1. amorphous Sn74Mg26 oxide: ML-r²SCAN with HSE06's shift (remark: a learned potential made the glass; this method failed a lab check) estimated Tauc band gap 2.55 eV
2. amorphous Hf58Al33Au9 oxide: ML-r²SCAN with HSE06's shift (remark: a learned potential made the glass; this method failed a lab check) estimated Tauc band gap 4.60 eV
3. non-crystalline silicon-selenium-sulfur (43 at.% Si, 50 at.% Se and 7 at.% S): ML-r²SCAN with HSE06's shift (remark: a learned potential made the glass; this method failed a lab check) estimated Tauc band gap 2.23 eV
4. non-crystalline silicon-sulfur (26 at.% Si and 74 at.% S): ML-r²SCAN with HSE06's shift (remark: a learned potential made the glass; this method failed a lab check) estimated Tauc band gap 3.20 eV
5. amorphous Al50Nb27Hf23 oxide: ML-r²SCAN with HSE06's shift (remark: a learned potential made the glass; this method failed a lab check) estimated Tauc band gap 4.41 eV
6. amorphous Ge26As6Se68: ML-r²SCAN with HSE06's shift (remark: a learned potential made the glass; this method failed a lab check) estimated Tauc band gap 1.69 eV
7. non-crystalline tin-silver-antimony-tellurium (36 at.% Sn, 23 at.% Ag, 19 at.% Sb and 22 at.% Te): ML-r²SCAN with HSE06's shift (remark: a learned potential made the glass; this method failed a lab check) estimated Tauc band gap 0.27 eV
8. non-crystalline Al-Hf-Ta-O (cation ratio Al:Hf:Ta = 52:28:20): ML-r²SCAN with HSE06's shift (remark: a learned potential made the glass; this method failed a lab check) estimated Tauc band gap 5.05 eV
9. non-crystalline (Si0.9Hf0.1)O2: ML-r²SCAN with HSE06's shift (remark: a learned potential made the glass; this method failed a lab check) estimated Tauc band gap 6.72 eV
10. non-crystalline germanium-tellurium-sulfur (22 at.% Ge, 42 at.% Te and 36 at.% S): ML-r²SCAN with HSE06's shift (remark: a learned potential made the glass; this method failed a lab check) estimated Tauc band gap 0.92 eV
11. amorphous Ge25Sb60Se15: ML-r²SCAN with HSE06's shift (remark: a learned potential made the glass; this method failed a lab check) estimated Tauc band gap 0.27 eV
12. non-crystalline germanium-tellurium-sulfur (33 at.% Ge, 11 at.% Te and 56 at.% S): ML-r²SCAN with HSE06's shift (remark: a learned potential made the glass; this method failed a lab check) estimated Tauc band gap 1.64 eV
13. amorphous Sb25Ga11Ge7Te57: ML-r²SCAN with HSE06's shift (remark: a learned potential made the glass; this method failed a lab check) estimated Tauc band gap 0.69 eV
14. amorphous B68P24Sr8 oxide: ML-r²SCAN with HSE06's shift (remark: a learned potential made the glass; this method failed a lab check) estimated Tauc band gap 7.56 eV
15. amorphous Si36Na24Ir23Zr17 oxide: ML-r²SCAN with HSE06's shift (remark: a learned potential made the glass; this method failed a lab check) estimated Tauc band gap 4.36 eV
16. non-crystalline tin-silicon-arsenic-selenium (11 at.% Sn, 34 at.% Si, 22 at.% As and 33 at.% Se): ML-r²SCAN with HSE06's shift (remark: a learned potential made the glass; this method failed a lab check) estimated Tauc band gap 1.23 eV